Predictions of a model fitted to DFT for materials that may not exist.

1. Ca3NaO21Ta3Ti5 (Cmc21): ML-DFT-r2SCAN isotopically pure average lattice thermal conductivity at 300 K (r2SCAN, BTE) 2.2 W/m-K
2. AgAsGaInS2(001) surface (Imm2): ML-DFT-r2SCAN surface energy 0.4 J m⁻²
3. potassium silicofluoride (Fm-3m): ML-DFT-HSE06 ε_∞ 1.9
4. Gd15Ir3Np2O5 (P-43m): ML-DFT-r2SCAN plasma frequency 1.3 eV
5. Ba2CrInO6 (Fm-3m), at 300 K: ML-r²SCAN+U κ_L (isotopically pure) 5 W/m-K
6. PtSnS4 (Pmn21): ML-r²SCAN and r²SCAN+rVV10 ε_∞ 9
7. La0.5Y0.5Ga0.25Sc0.75O3/LaAl0.75Lu0.25O3 on GdScO3(001): an ML model of a dielectric-dependent hybrid + spin-orbit coupling (remark: this method failed a lab check) CBM of LaAl0.75Lu0.25O3 relative to La0.5Y0.5Ga0.25Sc0.75O3 -0.3 eV
8. AcIn3(0001) surface (R-3m): ML-DFT-r2SCAN WF 3.3 eV
9. O4SiW (Cmmm): ML-r²SCAN+U G 146 GPa
10. interface between crystalline Ti3SrN4 and HfSiO4, with 4.5 O/nm² at the interface: ML-DFT-r2SCAN (remark: a learned potential made the glass) unrelaxed W_ad 2.9 J m⁻²
11. Li2Ti(10-12) surface (P6/mmm): ML-DFT-PBEsol WF 3.2 eV
12. LuO2SY (P3m1): ML-DFT-HSE06 ε_∞ 4.6
13. AsCu4KS4(100) surface (P21): ML-r²SCAN+rVV10 valence band maximum below the vacuum level 3.9 eV
14. cubic TaN(100)/BaMg2Bi2(10-11) interface, lattice match 4: ML-r²SCAN+rVV10 with HSE06 band edges (remark: this method failed a lab check) n-type SBH 0.3 eV
15. dimagnesium germanide (Fm-3m): ML-r²SCAN, quasi-harmonic to first order mean linear thermal expansion coefficient at 300 K from r2SCAN 15 ppm/K
16. a-Ge18Sb3Se79: ML-r²SCAN+D3 (remark: a learned potential made the glass) formation energy -0.1 eV/atom
17. Mn2Ti3O8 (P4332), F on O's site, in the growth that favours it most: ML-r²SCAN with HSE06 band edges (remark: further charges may be stable) defect formation enthalpy with the Fermi energy at midgap -0.6 eV
18. AuNb7(101) surface (P4/mmm): ML-DFT-r2SCAN surface energy 2.4 J m⁻²
19. Cd2MgSe4Zn (I-4), indium on the cadmium site: ML-r²SCAN+rVV10 with HSE06 band edges (remark: further charges may be stable) trap level E_t − E_v (+/0) 2.2 eV
20. BBeCo47Si23 (Pm): ML-DFT-r2SCAN G 113 GPa
21. tetragonal HfO2(101) grown on SrSiO3(10-1): ML-r²SCAN+rVV10 with HSE06 band edges VBM of HfO2 relative to SrSiO3 0.6 eV
22. AcBeLaS4 (Imma): ML-r²SCAN+rVV10 K_0 65 GPa
23. CdRh2Se4 (Fd-3m): ML-DFT-r2SCAN electron effective mass 0.3 m0
24. a-Ge50Te18Se32: ML-DFT-r2SCAN (remark: a learned potential made the glass) DC dielectric constant 25
25. BrH15OTe17 (C2): ML-r²SCAN+rVV10 electron effective mass 0.8 m0
26. a-Sn17As49Se34: ML-r²SCAN with HSE06's shift (remark: a learned potential made the glass; this method failed a lab check) predicted Tauc bandgap E_g 0.7 eV
27. AlAsIn2Se3 (Cm): ML-r²SCAN+rVV10 isotopically pure average lattice thermal conductivity at 300 K (r2SCAN, BTE) 5 W/m-K
28. NpNiRu (Imma): ML-DFT-r2SCAN G 49 GPa
29. Al2Se2Te (Cc): ML-DFT-r2SCAN ε_∞ 6.0
30. Zr4ZnC3 (P63/mmc), neutral Zr vacancy, Zr-rich: ML-DFT-r2SCAN energy of formation 4.9 eV
31. Co10S9Se6Te5 (Pmmm): ML-r²SCAN+rVV10 plasma frequency 1.9 eV
32. BiK3Te3(100) surface (C2/c): ML-r²SCAN+rVV10 surface energy 0.2 J m⁻²